According to ML-DFT-r2SCAN, the (0001) surface of Ba2NH (R-3m) (from the bulk band edges) has an ionisation energy of 3.51 eV. According to ML-DFT-r2SCAN, the tetragonal FePd$_3$Zn$_2$ (210) surface (P4/mmm, #123) has a surface energy of 1.70 J m⁻². According to ML-r2SCAN with HSE06 band edges, Ba-site Y in hexagonal perovskite Ba$_5$O$_{15}$Ta$_4$ (in the growth that favours it most) (remark: further charges may be stable) has a formation energy with the Fermi level at midgap of -0.76 eV. According to an ML model of a learned potential, amorphous Sb53Al47 oxynitride with 22% N has a specific mass of 4.42 g/cc. At the ML-DFT-r2SCAN level, MoNi$_3$/Ga$_2$AsSb (001) shows an areal energy density of the interface of 0.68 J m⁻². According to ML-DFT-r2SCAN, ScPd$_3$/Si (110), with Ga segregated at the interface has an areal energy density of the interface of 0.08 J m⁻². At the ML-r2SCAN with hybrid band edges level, the a-Ta$_{0.9}$Sm$_{0.1}$O$_{2.4}$/InGaSb$_2$ heterojunction (remark: a learned potential made the glass; this method failed a lab check; 4f levels left out) shows a conduction band offset (Ta$_{0.9}$Sm$_{0.1}$O$_{2.4}$ relative to InGaSb$_2$) of 2.08 eV. At the ML-r2SCAN with HSE06 band edges level, Se on Sb's site in NbFeSb (F-43m) (in the growth that favours it most) (remark: further charges may be stable) shows a formation energy with the Fermi level at midgap of 1.23 eV. According to ML-r2SCAN+rVV10, Se$_{58}$As$_{28}$Ge$_{14}$ glass (remark: a learned potential made the glass) has a modulus of elasticity in tension of 15.3 GPa. According to ML-DFT-r2SCAN, tetragonal BaMgSr$_2$ (I4/mmm, #139) has a K$_0$ of 13.2 GPa. According to ML-DFT-r2SCAN, Li3ZnAgF (P63/mmc) has a ΔE$_f$ of -1.08 eV atom⁻¹. According to ML-r2SCAN+rVV10 with HSE06 band edges, CoAl(110) on SiO2(101) (α-cristobalite structure) has a Φ$_{Bn}$ of 3.92 eV. At the ML-DFT-r2SCAN level, the Cu_Sn + Sn_Cu antisite pair in tetragonal Cu$_8$Sn (I4/mmm, #139) (charge: 0) shows an antisite pair formation energy (nearby sites) of 0.21 eV. According to ML-r2SCANh, triclinic Cs$_2$PbS$_2$ (P-1, #2) has a clamped-ion dielectric permittivity ε(∞) of 3.98. At the ML-DFT-r2SCAN level, monoclinic ordered YGa$_{0.5}$Al$_{0.5}$O$_3$ (P2$_1$/c, #14) shows a clamped-ion dielectric permittivity ε(∞) of 4.01. At the ML-DFT-r2SCAN level, orthorhombic Hf$_2$N$_2$O$_3$Zr (Cmcm, #63) shows a G of 79 GPa. At the ML-r2SCAN+rVV10 with HSE06 band edges level, P63/mmc Dy(0001) on Fm-3m MnSe(100) (remark: this method failed a lab check; 4f levels left out) shows a Φ$_{Bn}$ of 0.75 eV. According to ML-r2SCAN+rVV10 with HSE06 band edges, tetragonal BaTiO$_3$ (110) with a cubic BaS (100) overlayer has a valence band step from BaTiO$_3$ to BaS of 1.58 eV. At the ML-r2SCAN, averaged at 300 K, over all directions level, monoclinic MgNa$_2$Se$_4$Si (Pc, #7) shows an average effective mass of holes of 1.96 m_e. According to an ML model of a dielectric-dependent hybrid + spin-orbit coupling, PbTiO3/Ca0.5Pb0.5SnO3 on LaAl0.75Ga0.25O3(001) (remark: this method failed a lab check) has a valence band step from Ca$_{0.5}$Pb$_{0.5}$SnO$_3$ to PbTiO$_3$ of 0.35 eV. According to ML-r2SCAN+rVV10, double-layer GeNi$_2$S$_4$ (remark: this method failed a lab check) has a reversible work of separation per unit interface area of 0.361 J m⁻². According to ML-HSE06 + spin-orbit coupling, In$_{0.3125}$Ga$_{0.6875}$As$_{0.75}$Sb$_{0.25}$/In$_x$Ga$_{1-x}$Sb (x = 0.125) (substrate: In$_{0.82}$Al$_{0.18}$As(001)) (remark: this method failed a lab check) has a conduction band step from In$_{0.3125}$Ga$_{0.6875}$As$_{0.75}$Sb$_{0.25}$ to In$_{0.125}$Ga$_{0.875}$Sb of 0.66 eV. According to ML-r2SCAN with HSE06 band edges, H at an interstitial site in rhombohedral B$_6$Ba$_6$O$_{18}$SrZr (R-3, #148) (in the growth that favours it most) (remark: further charges may be stable) has a formation energy with the Fermi level at midgap of 1.27 eV. According to ML-DFT-r2SCAN, orthorhombic Co$_2$MoNb$_3$ (Fmm2, #42) has a ΔE$_f$ of -0.05 eV atom⁻¹. At the ML-r2SCAN+rVV10 level, amorphous La52Nb28Ni20 oxide (remark: a learned potential made the glass) shows a gravimetric density of 5.82 g/cc. According to ML-r2SCAN+U, monoclinic AuLaO$_6$Ra$_2$ (P2$_1$/c, #14) has a conduction-band effective mass of 0.97 m_e. According to ML-HSE06 + spin-orbit coupling, In$_x$Al$_{1-x}$P (x = 0.25)/Si$_{1-x}$Ge$_x$ (x = 0.25) (substrate: Ge(110)) (remark: this method failed a lab check) has a valence band step from Si$_{0.75}$Ge$_{0.25}$ to In$_{0.25}$Al$_{0.75}$P of -0.90 eV. According to ML-DFT-r2SCAN, Zn3In2As2Se2S (Imm2) has a lattice contribution to the thermal conductivity at room temperature (directional average, single isotope per element, r2SCAN + BTE) of 9.2 W/m-K. At the ML-r2SCAN+rVV10 level, PtSe$_2$ monolayer supported on CoSi$_2$ (111) shows an unrelaxed work of separation W$_{sep}$ of 0.71 J m⁻². At the ML-DFT-r2SCAN level, rhombohedral Al$_4$LaPd$_2$Ru (R-3m, #166) shows a predicted energy band gap of 0.00 eV. At the ML-HSE06 + spin-orbit coupling level, In$_x$Ga$_{1-x}$As (x = 0.5625)/In$_{0.5}$Al$_{0.1875}$Ga$_{0.3125}$As (substrate: GaSb(001)) (remark: this method failed a lab check) shows a valence band step from In$_{0.5}$Al$_{0.1875}$Ga$_{0.3125}$As to In$_{0.5625}$Ga$_{0.4375}$As of 0.08 eV. According to ML-r2SCAN+rVV10, cubic MgPd (100) with a marcasite-type CuSe$_2$ (010) overlayer (remark: this method failed a lab check) has a work of separation (WoS) of 2.28 J m⁻².